Rough figures, taken from calculations and perturbed at random

Crystal  Space group  System  Functional  Remark  Result
GaP  F-43m  -3 state of the La_Ga-V_Ga pair, zinc-blende  approximate r2SCAN  The r2SCAN search in 216 sites also met a path whose top is at only about 2.2 eV  kinetic barrier to long-range diffusion (in all three dimensions) 2.57 eV
Ge  Fd-3m  W migration by the interstitial mechanism, diamond-cubic, charge +1, unpaired electrons: 1  approximate r2SCAN  The search reached its limit of time before it had tried every likely hop, so a lower path is likelier than usual; If the spin changes on the way, to 3 unpaired electrons, the barrier in r2SCAN in the smaller cell could be as low as 0.66 eV  kinetic barrier to long-range diffusion (in all three dimensions) 0.98 eV
monoclinic HfO2  P21/c  S on O's site next to S on O's site  approximate HSE06  a level of S_O–S_O may be missing  defect-pair binding energy for S_O(+2) + S_O(+2) → S_O–S_O(+4) 0.66 eV
zinc-blende AlAs  F-43m  vacancy of Al next to interstitial H  approximate HSE06  v_Al–H_i can rearrange into a lower defect  CBM-referenced depth of ε(0/-1) 1.7 eV
alpha-Al2O3  -  nitrogen substituting for oxygen next to nitrogen in place of one oxygen atom  approximate HSE06  -  -1/-2 level, VBM-referenced 3.48 eV
bixbyite Y2O3  -  Ca replacing an Y atom paired with a missing Y atom  approximate HSE06  the host may rearrange around Ca_Y–v_Y(+1); the host may rearrange around Ca_Y–v_Y(0)  CBM-referenced depth of ε(+1/0) 4.96 eV
wurtzite GaN  -  Fe interstitial in charge state +1, unpaired electrons: 3  approximate r2SCAN  -  diffusion barrier (within the (0 0 1) plane) 0.96 eV
rutile SnO2  -  Sb at a Sn site paired with a Sn vacancy  approximate HSE06  the host may rearrange around Sb_Sn–v_Sn(0); Sb_Sn–v_Sn can rearrange into a lower defect  transition level above valence band (0/-2) 1.7 eV
w-AlN  -  nearest-neighbor pair of a vacancy on the N site and Si replacing an Al atom  approximate HSE06  -  binding energy for Si_Al(+1) + v_N(+1) → Si_Al–v_N(+2) -0.95 eV
ZrO2  P21/c  -4 state of the Hf_Zr-V_Zr pair, monoclinic  approximate r2SCAN  -  migration enthalpy (along [0 0 1]) 2.54 eV
zinc-blende SiGe  F-43m  F_i interstitial, an ordered alloy  approximate HSE06  F_i(+1) can rearrange into a lower defect; F_i can rearrange into a lower defect  transition level above valence band (+1/-1) 0.42 eV
β-Ga2O3  -  lithium on the gallium site beside calcium in place of one gallium atom  approximate HSE06  -  position of the -1/-2 level above the VBM 2.17 eV